Surrogate-model predictions

Formula, Space group, System, Method, Result
HfO2, Pca21, "Sr on Hf's site next to interstitial vanadium (V, which isn't a vacancy)", ML-estimated HSE06 hybrid DFT, pair binding energy for Sr(Hf) (q = -2) + vanadium(i) (q = +1) ⇌ (Sr(Hf)-vanadium(i)) (q = -1) (isolated defects minus complex) 0.78 eV
diamond cubic Si, Fd-3m, Bi on Si's site next to interstitial Be, ML-predicted HSE06 hybrid DFT, pair binding energy for neutral defects (isolated defects minus complex) 0.46 eV